Ti2MnCoRh2Zn2 (P-4m2)
functional: ML-r2SCAN meta-GGA
plasma frequency: 2.83 eV

WRh₂AgFe₄Nd₂ (P3m1, #156)
functional: ML-r2SCAN meta-GGA
plasma frequency: 2.18 eV

Au₅Pd₅Ni₁₀V₆La₂ (I4mm, #107)
functional: ML-r2SCAN meta-GGA
plasma frequency: 2.22 eV

Ti2Mn3Fe (R-3m)
functional: ML-r²SCAN, from the Fermi surface
mean plasma energy ħω_p: 2.95 eV

Hf15Sn2Bi9As (P63/mcm)
functional: ML-r2SCAN meta-GGA
plasma frequency: 2.44 eV

Cd₃Zr₂Se₄Cl (Cm, #8)
functional: ML-r²SCAN, from the Fermi surface
mean plasma energy ħω_p: 2.28 eV

PtRhNiMg (I4̄m2, #119)
functional: ML-r2SCAN meta-GGA
plasma frequency: 5.20 eV

Y3Ag2B4 (C2/m)
functional: ML-r2SCAN meta-GGA
plasma frequency: 3.52 eV

Ca₄ZnCu₂Si₄Pt₁₃ (P6/mmm, #191)
functional: ML-r2SCAN meta-GGA
plasma frequency: 3.84 eV

Ba₃C₄Mn₂ (C2/m, #12)
functional: ML-r2SCAN meta-GGA
plasma frequency: 1.67 eV

Rb5Sr15Ag2Au3C5 (I4/m)
functional: ML-r2SCAN meta-GGA
plasma frequency: 1.46 eV

In₂GaIr (Cmcm, #63)
functional: ML-r2SCAN meta-GGA
plasma frequency: 4.08 eV

InTaFe₂ (P4/mmm, #123)
functional: ML-r2SCAN meta-GGA
plasma frequency: 2.45 eV

Cr2Ga3Si3 (P21/c)
functional: ML-r2SCAN meta-GGA
plasma frequency: 2.23 eV

RhAg₂Ti₅Zr₂ (P4/mbm, #127)
functional: ML-r2SCAN meta-GGA
plasma frequency: 2.09 eV

Zr₃MgC₂ (P6₃/mmc, #194)
functional: ML-r2SCAN meta-GGA
plasma frequency: 2.87 eV

NbHf₃N₄ (Fmm2, #42)
functional: ML-r2SCAN meta-GGA
plasma frequency: 5.42 eV

ZnBaNb (Ibam, #72)
functional: ML-r2SCAN meta-GGA
plasma frequency: 3.00 eV

Fe₂NbTiGe₂ (P3m1, #156)
functional: ML-r2SCAN meta-GGA
plasma frequency: 1.65 eV

RuVSrAs₂ (I4̄m2, #119)
functional: ML-r2SCAN meta-GGA
plasma frequency: 2.54 eV

Au₁₈Ru₄Cu₃InSc₅ (P4/m, #83)
functional: ML-r2SCAN meta-GGA
plasma frequency: 3.02 eV

Sr3CaY (Ima2)
functional: ML-r2SCAN meta-GGA
plasma frequency: 1.48 eV

VBiTe₂ (I4/mcm, #140)
functional: ML-r²SCAN+rVV10, from the Fermi surface
mean plasma energy ħω_p: 3.24 eV

Mn3V2Ga7Rh2 (Pmma)
functional: ML-r2SCAN meta-GGA
plasma frequency: 2.68 eV